Within ML-DFT-r2SCAN, CaZn4S7 (Pmn21) is found to have a static εr of 9.7.
InBi3 (Pm-3m) was studied in ML-r2SCAN+rVV10, where its predicted band gap equals 0.00 eV.
YLiSnS3 (Imm2) was studied in ML-DFT-r2SCAN, where its electron effective mass equals 0.41 mₑ.
ordered CdTe0.125Se0.875 (P-4m2) (carriers: electrons) was studied in ML-HSE06 with spin-orbit coupling where it matters, over all directions, where its electron effective mass equals 0.111 mₑ.
Ba2Nb3O9 (P-3m1) was studied in ML-DFT-r2SCAN, where its B0 equals 192 GPa.
agmantinite (Ag2MnSnS4) was studied in ML-DFT-HSE06, where its predicted band gap equals 1.72 eV.
a-Zr0.12Fe0.08B0.1P0.7 was studied in ML-DFT-r2SCAN (remark: a learned potential made the glass), where its mass density equals 4.22 g/cc.
Within ML-HSE06 with spin–orbit coupling, the Si0.375Ge0.5Sn0.125/Si1−xGex (x = 0.25) heterojunction, (110) orientation, at the in-plane lattice constant of Si (remark: this method failed a lab check) is found to have a valence band offset of Si0.375Ge0.5Sn0.125 with respect to Si0.75Ge0.25 of 0.72 eV.